Estimated by a model fitted to DFT

compound; space group; case; theory; migration barrier [eV]
β-trisilicon tetranitride; P63/m, no. 176; Ga hopping between interstitial positions, singly negative; estimated r²SCAN; 0.21
anatase titanium(IV) oxide; I41/amd, no. 141; vacancy-mediated Be diffusion on the Ti sublattice, net charge -6; surrogate HSE06; 1.96
rhombohedral lanthanum aluminium oxide; R-3c, no. 167; S hopping between interstitial positions, net charge 0; ML-estimated r²SCAN; 1.18
ZrO2; P42/nmc; As migration by the vacancy mechanism, tetragonal, on O's site, paired with a vacancy of O, charge -1; estimated r²SCAN; 2.99
diamond-cubic elemental silicon; Fd-3m, no. 227; Sc hopping between interstitial positions, triply positive; ML-r²SCAN; 1.35
corundum aluminum(III) oxide; R-3c, no. 167; vacancy-mediated W diffusion on the Al sublattice, doubly negative; ML-predicted r²SCAN; 2.97
4H-carborundum; P63mc, no. 186; P hopping between interstitial positions, singly positive; estimated r²SCAN; 1.76
zinc-blende indium monophosphide; F-43m, no. 216; Ni hopping between interstitial positions, doubly positive; estimated r²SCAN; 0.96
zinc-blende gallium monophosphide; F-43m, no. 216; Pt hopping between interstitial positions, doubly positive; surrogate r²SCAN; 1.04
wurtzite gallium mononitride; P63mc, no. 186; vacancy-mediated Zr diffusion on the Ga sublattice, doubly negative; ML-HSE06; 2.46
HfO2; P21/c; Be migration by the vacancy mechanism, monoclinic, on Hf's site, paired with a vacancy of Hf, charge -6; estimated HSE06; 1.86
zinc-blende cadmium(II) telluride; F-43m, no. 216; In hopping between interstitial positions, triply positive; ML-r²SCAN; 1.01